# Values estimated by a neural network for materials that may not exist (not simulated directly)

With ML-r2SCAN+rVV10 on a learned potential's paths, we obtain for interstitial S (S<sub>i</sub>) diffusion in arsenic trisulfide [C2/m] (path: the easiest) a migration barrier of 0.51 eV. With ML-r2SCAN+rVV10 with HSE06 band edges, we obtain for F-43m NiMnSb(100) on P-3m1 Ge2Sb2Te5(0001) (remark: this method failed a lab check) a Schottky barrier to the conduction band of 0.08 eV. With an ML model of a learned potential, we obtain for a-Si<sub>0.81</sub>La<sub>0.19</sub>O<sub>x</sub> a density of 2.98 g/cm^3. Calculations on the Al(001)/bixbyite-type In<sub>2</sub>O<sub>3</sub>(110) interface with ML-r2SCAN+rVV10 with HSE06 band edges yield a Schottky barrier to the conduction band of -0.53 eV. With ML-r2SCAN with HSE06 band edges, we obtain for N on Se's site in Ag2Ga2SeS3 [C2] (in the growth that favours it most) (remark: further charges may be stable) a midgap formation energy of 2.51 eV. With ML-r2SCAN meta-GGA, we obtain for lithium formate monohydrate [Pna2<sub>1</sub>] a clamped-ion permittivity ε<sub>∞</sub> computed with the r2SCAN functional of 2.12. With ML-r2SCAN+rVV10, we obtain for the (102) surface of AgZn2GaS4 [I-4] a surface formation energy of 0.66 J m⁻². With ML-r2SCAN meta-GGA, we obtain for paired Ni-on-V and V-on-Ni antisites in VNiP<sub>2</sub> [P6<sub>3</sub>/mmc] (charge: 0) a ΔE for site exchange of a nearby atom pair of 2.16 eV. With ML-r2SCAN+rVV10 with HSE06 band edges, we obtain for the Zn(0001)/LaPO<sub>4</sub>(010) interface a Schottky barrier to the conduction band of 3.33 eV. Calculations on Ta<sub>2</sub>MnZnRe<sub>2</sub>C<sub>2</sub> [Cmmm] with ML-r2SCAN meta-GGA yield an estimated bandgap of 0.00 eV. Calculations on Sc<sub>3</sub>As<sub>2</sub>O<sub>3</sub>S<sub>4</sub> [P6<sub>3</sub>] with ML-r2SCAN+U (remark: without LO-TO splitting) yield a highest Γ-point phonon frequency of 652 cm-1. Calculations on monolayer ZrSe3 on W(111) with ML-r2SCAN+rVV10 yield an unrelaxed work of adhesion of 3.95 J m⁻². With ML-r2SCAN+rVV10, we obtain for YZn(100) [Pm-3m] covered by PtSn<sub>2</sub>(111) [Fm-3m] (remark: this method failed a lab check) a work of separation (WoS) of 2.35 J m⁻². Calculations on the (210) surface plane of Pd<sub>2</sub>Se [Pnma] with ML-r2SCAN meta-GGA yield an electron work function of 5.12 eV. Calculations on SrPr<sub>7</sub>Nb<sub>8</sub>O<sub>32</sub> [C2] with ML-GGA-PBEsol yield a shear modulus G of 51 GPa. Calculations on a-Se<sub>0.58</sub>As<sub>0.24</sub>Ge<sub>0.18</sub> with an ML model of a learned potential yield a density of 4.12 g/cm^3. With ML-r2SCAN meta-GGA, we obtain for NiPd<sub>14</sub>Pt [Amm2] an estimated bandgap of 0.00 eV. Calculations on Cr<sub>3</sub>CdCuAgP<sub>3</sub>S<sub>12</sub> [C222<sub>1</sub>] with ML-HSE06 hybrid DFT yield a static k value of 9.8. Calculations on BiNbOF<sub>6</sub> [Aem2] with ML-HSE06 hybrid DFT yield an estimated bandgap of 5.25 eV. Calculations on Na<sub>2</sub>Mn<sub>2</sub>S<sub>3</sub> [C2/c] with ML-HSE06 hybrid DFT yield an estimated bandgap of 3.42 eV. With ML-r2SCAN+rVV10, we obtain for C24H21F2NO3 [P1] a formation energy from the elements of -0.20 eV atom⁻¹. Calculations on Sr<sub>4</sub>P<sub>2</sub>O(001) [I4/mmm] covered by Ru(10-10) [P6<sub>3</sub>/mmc] with ML-r2SCAN+rVV10 (remark: this method failed a lab check) yield a work of separation (WoS) of 1.89 J m⁻². With ML-HSE06 hybrid DFT, we obtain for CH<sub>3</sub>O<sub>4</sub>PZn [R-3] a high-frequency dielectric constant ε<sub>∞</sub> of 2.55. With ML-r2SCAN meta-GGA, we obtain for Li<sub>2</sub>Fe<sub>2</sub>W<sub>3</sub>O<sub>12</sub> [Pbcn] a bulk elastic modulus of 59 GPa.